Estimated by a model fitted to DFT

When Pnma IrGe(101) on P6/mmm TaB2(0001) is calculated with ML-predicted r2SCAN+rVV10, the separation work is 4.72 J/m2.

We ran ML-predicted r2SCAN+rVV10 on P63mc AlN(10-10) on P4/mbm RbAlF4(100) and found that its separation work is 1.2 J/m2.

When the MgGeP2(101)/MgH2(101) interface is calculated with ML-predicted r2SCAN+rVV10, the separation work is 0.98 J/m2.

We ran ML-predicted r2SCAN+rVV10 on the RuSi(100)/Na2PtO2(001) interface and found that its separation work is 1.1 J/m2.